According to ML-r²SCAN+rVV10, amorphous silicon hafnium strontium oxide (Hf/(Si+Hf+Sr) = 0.45, Sr/(Si+Hf+Sr) = 0.1) (remark: a learned potential made the glass) has a mass density ρm of 5.53 g cm⁻³.
According to ML-r²SCAN+rVV10 with HSE06 band edges, trigonal HfS2(0001)/tetragonal AgAlSe2(103) has a ΔEv (HfS2 relative to AgAlSe2) of -0.47 eV.